{"compound": "hexagonal SrGa₂", "space_group": "No. 191", "method": "ML-r²SCAN", "remark": "without LO-TO splitting", "highest phonon wavenumber at q = 0 (without LO–TO splitting) [cm-1]": 207}